None of the values below was calculated or measured; each is a machine-learned estimate of what the named method would yield. Some random noise has been added.

For S at a site normally held by Si and an extra Li atom between lattice sites in adjacent positions in the silicon lattice, ML-estimated HSE06 gives the neutral-state binding energy as about 0.7 eV.
Checked the ML-estimated r2SCAN work of separation after relaxation for CoAl(110) deposited over a sheet density of 1.2e15 B atoms per cm² on Co-ended FeSi-type CoSi(111) (remark: not checked against measurements) and got 2.4 J/m².
Our ML-estimated r2SCAN estimate of the relaxed separation energy per unit area for Au(111) on Sr-ended orthorhombic perovskite-type SrHfO3(101) with 2.3 atoms/nm² of F between them (remark: not checked against measurements) is 0.4 J/m2.
[ML-estimated r2SCAN] The dopant segregation energy for substitutional Bi on the Si site at the interface that Si(111) forms with PdCoO2 (remark: an idealized interface) is -4.0 eV.
Our ML-estimated HSE06 estimate of the neutral-interstitial binding energy for Zr at an interstitial site attached to a dopant-vacancy complex of composition As3V in Si is about 1.8 eV.
We report the ML-estimated HSE06 neutral-pair binding energy (positive when the pair is more stable than its separate neutral parts) for Sc at an interstitial site and substitutional Sr on the Ga site on neighbouring sites in GaP (F-43m) as 2.9 eV.
The ML-estimated HSE06 value of the stepwise interstitial binding energy for a vacant site bordered by four Be in substitutional positions in Ge after capturing an extra Ta atom between lattice sites (remark: all defects neutral) is 2.57 eV.
Note on the C interstitial immediately neighbouring the Ca-on-Si substitution in silicon (remark: all defects neutral): binding energy with ML-estimated HSE06 is 2.58 eV.
The predicted neutral-pair binding energy for MgO with a single Mn interstitial sitting right next to As at a site normally held by Mg, using ML-estimated HSE06, is 4.5 eV.
Within ML-estimated r2SCAN, the interfacial dopant segregation energy for the Al interstitial at the boundary between Ge(001) and a film of GdSi2 (remark: an idealized interface) comes to -3.0 eV.
As for the Al(111)/LaB6(111) (calcium hexaboride structure) interface with 0.46 ML of S (remark: not checked against measurements), the relaxed work of adhesion with ML-estimated r2SCAN comes out at 0.3 J/m².
In ML-estimated r2SCAN, the relaxed separation energy per unit area associated with an overlayer of Au(001) on GeO2(100) (rutile structure) with 4.0 atoms/nm² of B at the buried interface (remark: not checked against measurements) is about 0.5 J/m².
The ML-estimated HSE06 pair binding energy (neutral charge states, negative if unbound) for interstitial N immediately neighbouring substitutional W on the Ce site in CeO2 is 1.3 eV.
[ML-estimated r2SCAN+rVV10] The relaxed adhesion energy (work per area to split the interface, minimized over which surface keeps the impurity) for Ba(110) bonded to LaB6(111) (calcium hexaboride structure) with 3.4 atoms/nm² of F in between (remark: this method has passed no lab check, and failed one on pairs that react) is 1.26 J/m2.
If you need the defect-pair binding energy (all species neutral, positive for attraction) for In occupying one Ge site paired with an interstitial Na atom at nearest-neighbour distance in Ge, ML-estimated HSE06 gives 1.41 eV.
ML-estimated HSE06 predicts the pair binding energy (energy of the isolated neutral defects minus that of the neutral pair) for zircon, ZrSiO4 containing vanadium at an interstitial site and a single B interstitial as nearest neighbours to be about 1.2 eV.
The ML-estimated r2SCAN number for the solute segregation energy (energy with the dopant at its preferred interface site less that with it in the semiconductor) of an extra N atom between lattice sites at an interface site in the ScIr (relaxed from COD 1537629)/Si(111) stack (remark: an idealized interface) is about -2.1 eV.
